At the ML-r2SCAN+rVV10 level, the HfSiS/single-layer phosphorene contact shows an unrelaxed W_sep of 0.31 J/m2.
At the ML-r2SCAN+rVV10 with HSE06 band edges level, the Fd-3m Lu2Ti2O7(100)/P4/mbm RbAlF4(001) heterojunction shows a valence-band edge of the film above that of the substrate of 2.44 eV.
According to ML-r2SCAN, Ca4Ti3O10 in Cmce, no. 64 has an electron effective mass m* of 0.99 m_0.
According to ML-HSE06, Rb2K4Be2O5 in P21 has a predicted band-gap energy of 3.82 eV.
According to ML-r2SCAN+rVV10, the HfN(100)/single-layer Bi2Se3 contact has an unrelaxed W_sep of 2.18 J/m2.
At the ML-r2SCAN level, amorphous Al73Ag15Ca12 oxide (remark: a learned potential made the glass) shows a static k value of 9.7.
At the ML-r2SCAN, quasi-harmonic to first order level, Ca12Mg3Al19V2In18Fe3 in Im-3m shows a mean linear thermal expansion coefficient at 300 K from r2SCAN of 16.5 ×10⁻⁶ K⁻¹.
According to ML-r2SCAN+rVV10, the NbC(100)/single-layer phosphorene contact has an unrelaxed W_sep of 0.92 J/m2.
At the ML-r2SCAN+rVV10 with HSE06 band edges level, the Fm-3m Na2Se(111)/R3m MoS2(0001) heterojunction shows a valence-band edge of the film above that of the substrate of 0.52 eV.
At the ML model of a learned potential level, amorphous As20Sb3Se32S45 shows a density ρ of 3.34 g/cm^3.
At the ML-r2SCAN+rVV10 level, CsSc5Hf2S12 in C2/m, no. 12 shows an effective mass (holes) of 1.05 m_0.
According to ML-r2SCAN, the (332) surface of Sr4Bi3 in I-43d has a γ_surf of 0.53 J/m2.
According to ML-r2SCAN+rVV10 with HSE06 band edges, the F-43m BAs(110)/Fm-3m MgSe(100) heterojunction has a valence-band edge of the film above that of the substrate of 1.29 eV.
According to ML-r2SCAN, PdTa on amorphous Al2O3 (remark: a learned potential made the glass) has a rigid work of separation of 1.78 J/m2.
According to ML-r2SCAN, Ce3NdIn6AgBi5 in Pnma, no. 62 has a compression modulus of 51.5 GPa.
According to ML-r2SCAN+rVV10, the neutral silver vacancy (VAg) in Ag4Sn3Te8 in R-3m, no. 166 (Ag-rich limit) has a formation energy of 0.40 eV.
According to ML-r2SCAN+rVV10 with HSE06 band edges, Pm-3m YbHg(110) on F-43m ZnSe(110) (remark: this method failed a lab check) has a Schottky barrier height for electrons of 0.60 eV.
At the ML-r2SCAN level, Al16Cr7CoAg8 in Pm, no. 6 shows a plasma frequency of 2.64 eV.
At the ML-r2SCAN with HSE06 band edges level, a CuAl contact on BAs(001) (remark: this method failed a lab check) shows a Schottky barrier height for electrons of 1.28 eV.
At the ML-r2SCAN level, largely disordered Lu on amorphous ZrO2 (remark: a learned potential made the glass) shows a rigid work of separation of 5.52 J/m2.
At the ML-r2SCAN+rVV10 level, C222_1 BaNb2O6(021) deposited on P2_1/c NdS2(100) (remark: this method failed a lab check) shows a separation work of 0.77 J/m2.
At the ML-HSE06 level, Sc4H5N9Zn in P2_1/c, no. 14 shows a predicted band-gap energy of 2.45 eV.
According to ML-r2SCAN, GaCuPoS3 in P212121 has a high-frequency dielectric constant ε∞ (r2SCAN) of 10.1.
At the ML-r2SCAN level, AgVO2 in P6_3/mmc, no. 194 shows an elastic shear modulus of 62 GPa.
According to ML-r2SCAN and r2SCAN+rVV10, Pb2ZrS4 in I4/mmm, no. 139 has a static relative permittivity of 116.
According to ML-r2SCAN+rVV10, the interface between Ti(0001) and TiO2-terminated BaTiO3(001) (remark: this method failed a lab check) has an ideal work of separation (W_sep) of 3.54 J/m2.
At the ML-r2SCAN+rVV10 level, the interface between Pd(111) and YOF(0001) (remark: this method failed a lab check) shows an ideal work of separation (W_sep) of 0.59 J/m2.
At the ML-HSE06 level, amorphous Si–Mg–Ta–O (19 at.% Si, 13.8 at.% Mg, 4.5 at.% Ta and 62.8 at.% O) (remark: a learned potential made the glass) shows a predicted electronic gap counting tail states of 5.30 eV.
According to ML-DD-RSH-CAM with spin-orbit coupling, RbLaV4I8 in P1, no. 1 has a predicted band-gap energy of 3.38 eV.
At the ML-r2SCAN level, the Al2ScRu (001) surface in Pnma, no. 62 shows a work function of 3.82 eV.
According to ML-r2SCAN, DyMnN2 in I-42d, no. 122 (remark: 4f levels left out) has a predicted band-gap energy of 0.00 eV.
According to ML-r2SCAN+rVV10, Mg5SeS4 in I4/mmm (temperature: 300) has an isotopically pure average lattice thermal conductivity at 300 K (r2SCAN, BTE) of 8.4 W m⁻¹ K⁻¹.